Properties predicted by machine learning for possibly hypothetical materials.

ML-r2SCAN gives Bi2Ga4S9 (P1) a mh* of 2.46 mₑ. ML-r2SCAN+rVV10 predicts that Rb3ScV2O8 (P-3m1) has a mh* of 3.4 mₑ. ML-r2SCAN+rVV10 gives Sr2SeS (R-3m) a mh* of 0.86 mₑ. ML-r2SCAN+rVV10 gives TlSiAsO6 (P312) a mh* of 3.17 mₑ. ML-r2SCAN+rVV10 predicts that LiSrAlSb2 (P3m1) has a mh* of 0.33 mₑ. ML-r2SCAN gives Sn2IBr3 (R3) a mh* of 1.45 mₑ. ML-r2SCAN gives K2Ce6Ge3PbO21 (I-4m2) a mh* of 4.5 mₑ. ML-r2SCAN+rVV10 gives HfSi3Sn2Te8 (P321) a mh* of 0.55 mₑ.